A fitted model's guesses for materials that may not exist (not simulated directly).

* tetragonal TaP(001)/hexagonal ZrB$_2$(10$\bar{1}$1) stack: ML-r2SCAN+rVV10 (remark: this method failed a lab check) interfacial work of separation 4.47 J/m²
* NaCl-type TbAs(100)/cubic LiI(100) stack: ML-r2SCAN+rVV10 (remark: this method failed a lab check) interfacial work of separation 0.52 J/m²